In place of calculations or measurements, all entries below give a machine-learned model's estimate of what the named method would yield. Some random noise has been added.

Q: What is the ML-predicted r2SCAN relaxed separation energy per unit area for the TiN(001)/C-ended W2C(110) (ζ-Fe2N structure) interface after the addition of an amount of F equivalent to 1/2 ML (remark: not checked against measurements)? A: 1.1 J/m².
The ML-predicted r2SCAN+rVV10 prediction for the work of adhesion (energy per area to part the interface into relaxed surfaces, leaving the impurity where the energy is lower) of Re(0001) in contact with wurtzite-type ZnO(10-10) across an interface containing 7.0 atoms of S per square nanometre (remark: this method failed a lab check: a work of adhesion's change between two substrates) is 0.6 J/m2.
ML-predicted r2SCAN predicts the relaxed adhesion energy (work per area to split the interface, minimized over which surface keeps the impurity) for an overlayer of Rh(001) on tetragonal zirconia-type HfO2(101) with Cl at an areal density of 11.9 nm^-2 at the buried interface (remark: not checked against measurements) to be about 0.1 J/m².
Question: For Cu(001) bonded to Al-ended V2AlC(0001) (211 MAX structure) with P at 5.0 atoms per nm² in between (remark: this method has passed no lab check, and failed one on pairs that react), what is the interfacial work of separation in ML-predicted r2SCAN+rVV10? Answer: 1.96 J/m2.
In ML-predicted r2SCAN, the work of separation after relaxation associated with an interface holding an amount of B equivalent to 0.91 ML between Pt(001) and O-ended PdCoO2(0001) (delafossite structure) (remark: not checked against measurements) is about 3.0 J/m².
